{"compound": "SiSn3", "space_group": "I4/mmm", "system": "silicon–tin anti-site defect pair, charge: 0", "method": "ML-r2SCAN meta-GGA", "site-exchange energy for two neighboring atoms [eV]": 0.08}
{"compound": "(311)-oriented MnCo7 surface", "space_group": "Fm-3m", "method": "ML-r2SCAN meta-GGA", "surface energy [J m-2]": 2.55}
{"compound": "bilayer NbAs2Br2", "method": "ML-r2SCAN+rVV10", "remark": "this method failed a lab check", "interfacial work of separation [J m-2]": 0.244}
{"compound": "Na(100) (Im-3m) on a Ga2O3(100) (C2/m) substrate", "method": "ML-r2SCAN+rVV10 with HSE06 band edges", "remark": "this method failed a lab check", "n-SBH [eV]": -0.16}
{"compound": "UTaCuP2O10", "space_group": "P-1", "method": "ML-r2SCAN+U", "hole effective mass [mₑ]": 27.3}
{"compound": "Mg0.77Si0.15Ca0.08O1.15 glass", "method": "ML-r2SCAN+rVV10", "remark": "a learned potential made the glass", "density [g/cm3]": 2.93}
{"compound": "ZnSb(010) (Pbca) grown on MoTe2(0001) (P63/mmc)", "method": "ML-r2SCAN+rVV10", "remark": "this method failed a lab check", "separation work [J m-2]": 0.26}
{"compound": "AlF3(01-12) (R-3c)/BaBiO3(20-1) (C2/m)", "method": "ML-r2SCAN+rVV10 with HSE06 band edges", "valence band offset of the film with respect to the substrate [eV]": -6.87}
{"compound": "Sc0.28Sb0.07Te0.33Se0.32 glass", "method": "ML-r2SCAN+rVV10", "remark": "a learned potential made the glass", "density [g/cm3]": 4.91}
{"compound": "As0.19Te0.38Se0.43 glass", "method": "ML-r2SCAN+rVV10", "remark": "a learned potential made the glass", "per-atom formation energy [eV atom⁻¹]": 0.05}
{"compound": "carbon monoxide (CO)", "space_group": "Cmce", "system": "(001) face, from the bulk band edges", "method": "ML-HSE06 hybrid DFT", "ionization potential [eV]": 7.97}
{"compound": "non-crystalline Co0.79Ta0.09Si0.12", "method": "ML-r2SCAN meta-GGA", "remark": "a learned potential made the glass; the modulus is about 15% above a fully relaxed glass's", "Young modulus [GPa]": 171}
{"compound": "CdInPSe", "space_group": "R3m", "system": "substitutional Mg impurity at the In site", "method": "ML-HSE06 hybrid DFT", "remark": "further charges may be stable", "transition level ε(-1/0) measured from the VBM [eV]": 0.03}
{"compound": "CuAu(101) in contact with Ti-terminated Ti2AlN(0001)", "method": "ML-r2SCAN+rVV10", "remark": "this method failed a lab check", "ideal work of separation (W_sep) [J m-2]": 4.30}
{"compound": "Ga3SbAsP", "space_group": "Cm", "method": "ML-r2SCAN+rVV10", "K0 [GPa]": 72}
{"compound": "C18H17ClO2S", "space_group": "P-1", "method": "ML-r2SCAN+rVV10", "predicted energy band gap [eV]": 3.22}
{"compound": "BaSbO2Cl", "space_group": "Cmcm", "system": "substitutional S impurity at the Cl site, in the growth that favours it most", "method": "ML-r2SCAN with HSE06 band edges", "remark": "further charges may be stable", "defect formation energy at mid-gap [eV]": 0.24}
{"compound": "HfSiO4/crystalline HfTi interface, with 2 O/nm² at the interface", "method": "ML-r2SCAN meta-GGA", "remark": "a learned potential made the glass; this method failed a lab check", "Φm,eff [eV]": 3.89}
{"compound": "PdSiO3", "space_group": "P21/m", "system": "O vacancy defect", "method": "ML-r2SCAN+rVV10 with HSE06 band edges", "remark": "further charges may be stable", "transition level ε(-1/0) measured from the VBM [eV]": 2.48}
{"compound": "La3CuSnSe3", "space_group": "Cc", "system": "Se migration by the interstitial mechanism, path: the easiest", "method": "ML-HSE06 on a learned potential's paths", "migration energy barrier [eV]": 0.77}
{"compound": "Ba5Sr11La5Zn12", "space_group": "P63/mcm", "method": "ML-r2SCAN meta-GGA", "heat of formation [eV atom⁻¹]": -0.13}
{"compound": "Ra3Mn2O8", "space_group": "R-3m", "system": "(01-12) surface", "method": "an ML model of the study of adsorption in HSE06 (starting from r2SCAN's structures)", "OH adsorption energy (HSE06) [eV]": 1.02}
{"compound": "(12-33)-oriented Ir4B3Sc2 surface", "space_group": "P-3m1", "method": "ML-r2SCAN meta-GGA", "electron work function [eV]": 4.33}
{"compound": "LaZrBi", "space_group": "I4/mmm", "method": "ML-r2SCAN meta-GGA", "shear modulus G [GPa]": 32.6}